Q: What does ML-r²SCAN+rVV10 with HSE06 band edges give for a C15 MgCu₂(100)/rhombohedral LaCuO₂(011̄2) stack (remark: this method failed a lab check)?
A: The n-type Schottky barrier is 1.16 eV.

Q: What does ML-HSE give for substitutional F on the O site (F_O) in Sn₃TiO₈ (space group Immm, orthorhombic) (remark: further charges may be stable)?
A: The ε(0/+) − Ev is 3.07 eV.

Q: What does ML-r²SCAN+rVV10 give for a-B₀.₃₄Zn₀.₃₃In₀.₂₃Te₀.₁O₁.₃₈₅ (remark: a learned potential made the glass)?
A: The E is 76 GPa.

Q: What does ML-HSE06 + spin-orbit coupling give for the AlGaP (81.25% Al)/InAlP (25% In) interface grown on GaAs(001) (remark: this method failed a lab check)?
A: The CBO (In₀.₂₅Al₀.₇₅P relative to Al₀.₈₁₂₅Ga₀.₁₈₇₅P) is 0.14 eV.

Q: What does ML-r²SCAN give for Si₈Ge₇As₄ (space group C2/m, monoclinic)?
A: The predicted bandgap is 0.80 eV.

Task: estimate the ML-HSE result for a S vacancy (V_S) in InP₃S₉ (space group Cc, monoclinic) (remark: further charges may be stable).
Answer: ε(0/+) − Ev 0.52 eV

Q: What does ML-r²SCAN give for calcium nitride chloride (space group P6₃/mmc, hexagonal)?
A: The εs is 13.1.

Q: What does ML-r²SCAN+rVV10 give for PuCeNa₂S₄ (space group P4/nnc, tetragonal)?
A: The CBM effective mass is 9.9 m_0.

Task: estimate the ML-r²SCAN result for Ru₆Zn₂K₃Cl₃O₂₂ (space group Fd3̄m, cubic).
Answer: heat of formation -1.12 eV/atom

Q: What does ML-r²SCAN+rVV10 give for the Ga₃Sc₁₈Te₈S₉(101̄0) surface (space group P6̄, hexagonal)?
A: The E_vac − EF is 3.57 eV.

Task: estimate the ML-r²SCAN result for amorphous Ni84W16 (remark: a learned potential made the glass).
Answer: gravimetric density 11.50 g/cm3

Task: estimate the ML-r²SCAN result for the InTmBa₂Se₅(310) surface (space group Cmc2₁, orthorhombic).
Answer: r²SCAN adsorption energy of H 0.66 eV

Q: What does ML-r²SCAN with HSE06's shift give for amorphous Mo39Ge30Sn17Zn14 oxide (remark: a learned potential made the glass; this method failed a lab check)?
A: The predicted optical band gap (Tauc) is 4.00 eV.

Task: estimate the ML-r²SCAN result for Y3In2Ge4 (space group C2/m).
Answer: predicted bandgap 0.00 eV

Task: estimate the ML-r²SCAN+rVV10 result for bilayer NbFeTe2 (remark: this method failed a lab check).
Answer: interfacial work of separation 0.356 J/m2

Task: estimate the ML-HSE result for C₃H₁₀CdNS₇As (space group Cc, monoclinic).
Answer: predicted bandgap 3.50 eV

Q: What does ML-r²SCAN and r²SCAN+rVV10 give for BAsO₃ (space group P2₁/c, monoclinic)?
A: The high-frequency dielectric constant ε∞ is 3.07.

Task: estimate the ML-HSE result for SnIn₄Sb₂Se (space group P2₁, monoclinic).
Answer: predicted bandgap 0.26 eV

Task: estimate the ML-r²SCAN+rVV10 result for cubic GeTe(110) grown on hexagonal CdSe(112̄0) (remark: this method failed a lab check).
Answer: separation work 0.47 J/m2

Q: What does ML-r²SCAN give for V2W (space group P-3m1)?
A: The modulus of elasticity in shear is 59 GPa.

Q: What does ML-HSEsol give for BaYHfSbSe6 (space group Pc)?
A: The εs is 25.7.

Q: What does an ML model of a dielectric-dependent hybrid + spin-orbit coupling give for the β-(Al₀.₃₇₅Ga₀.₆₂₅)₂O₃/β-AlGaO₃ interface grown on β-Al₁.₅Ga₀.₅O₃(010) (remark: this method failed a lab check)?
A: The VBO (β-Al₀.₇₅Ga₁.₂₅O₃ relative to β-AlGaO₃) is 0.04 eV.

Task: estimate the ML-r²SCAN+rVV10 result for C₁₂H₂₂Cl₂MgF₁₀O₆ (space group P1̄, triclinic).
Answer: predicted bandgap 5.09 eV

Q: What does ML-r²SCAN+rVV10 give for C₇H₆N₄O₄ (space group P1̄, triclinic)?
A: The hole mass is 7.1 m_0.